Si1 Te4 Zn2 (P-42m, tetragonal) | ML-HSE06 | refractive index 2.81
Sc4AsSe2 (R-3m) | ML-r²SCAN+rVV10 | product of electrical resistivity ρ and carrier mean free path λ 32.4 ×10⁻¹⁶ Ω m²
lutetium oxyfluoride (P4/nmm, tetragonal), 300 K | ML-r²SCAN | lattice thermal conductivity κL for 100 nm grains 3.75 W/mK
Al7 Co8 (P4/m, tetragonal) | ML-r²SCAN | DOS at EF 0.305 per eV per atom
(101)-oriented Al1 Sb3 Sr3 surface (Pnma, orthorhombic) | ML-r²SCAN+rVV10 | occupied surface-state energy referenced to the valence band top 0.164 eV
Ag17 As1 Au17 Bi1 (C2/m, monoclinic) | ML-r²SCAN | product of electrical resistivity ρ and carrier mean free path λ 16.7 ×10⁻¹⁶ Ω m²
PtF4 (P212121) | ML-r²SCAN+SOC | spin splitting of the valence band 41.79 meV
calcium chloride (R-3m, rhombohedral) | ML-r²SCAN+U+rVV10 | phonon free energy at 1000 K -398 meV atom⁻¹
Ca4 Ni3 Zn16 (P4/ncc, tetragonal) | ML-r²SCAN | minimum unscreened plasma frequency 3.57 eV
Al2 Lu2 N1 (P42/n, tetragonal) | ML-r²SCAN+rVV10 | total magnetic moment per atom 0.000 μB/atom
Mn1 P1 Te3 (P-31m, trigonal) | ML-r²SCAN+rVV10 | Ranganathan–Ostoja-Starzewski anisotropy index 3.2
fcc Au(100)/Sr2SnO4(001) [I4/mmm] stack | ML-r²SCAN+rVV10 with HSE06 band edges (remark: this method failed a lab check) | p-type barrier height 2.39 eV
Cu1 In2 Se4 (Fd-3m, cubic) | ML-r²SCAN | unscreened Drude plasma energy 2.48 eV
amorphous Cu86Y14 | ML-r²SCAN (remark: a learned potential made the glass) | mean coordination number 11.8
Cr1 In1 O6 W1 (P2/c, monoclinic) | ML-r²SCAN+U | estimated min. direct gap 2.46 eV
Hf1 O8 Sn3 (Pmn21, orthorhombic) | ML-r²SCAN | dE_g/dP 51 meV/GPa
Fe1 Mn1 O6 Ta1 (P42nm, tetragonal) | ML-r²SCAN+U | basal-plane hole effective mass 1.75 m_e
C6H6ONBr (P21) | ML-r²SCAN | wavenumber of the most intense infrared band 2281 1/cm
Ag3 F4 Mn1 (R-3m, rhombohedral) | ML-r²SCAN | mean-field transition temperature TMF 69 K
Mn1 Pt1 S2 Se1 (Pnma, orthorhombic) | ML-HSE06+D3, of the electrons alone, at long wavelengths | birefringence Δn 0.896
BaLu2O4 (Pnma), (001) surface | ML-r²SCAN | scalar surface stress ½ Tr f (positive if tensile) -0.13 N/m
Co1 Si1 Zr1 (Pnma, orthorhombic) | ML-r²SCAN | elastic constant C13 99 GPa
Cu5 Mg4 Zr1 (P4/mmm, tetragonal) | ML-r²SCAN | reflectivity for light of wavelength 450 nm 64.5 %
Ba2 Co5 Sb1 (I4mm, tetragonal) | ML-r²SCAN | Im ε_inter at ħω = 3 eV 10.1